Output of a DFT surrogate for possibly hypothetical materials (not first-principles results).

Crystal & Method & Result \\
\hline
Ba$_{3}$TiS$_{5}$ (001)/AlInN$_{2}$ (010) [wurtzite (10-10)] heterostructure & ML-r²SCAN+rVV10 with HSE06 band edges & ΔE$_{v}$ (Ba$_{3}$TiS$_{5}$ relative to AlInN$_{2}$) 0.8 eV \\
F-43m AlSb(110) on P-3m1 BaMg2As2(0001) & ML-r²SCAN+rVV10 with HSE06 band edges & ΔE$_{v}$ (AlSb relative to BaMg$_{2}$As$_{2}$) 0.4 eV \\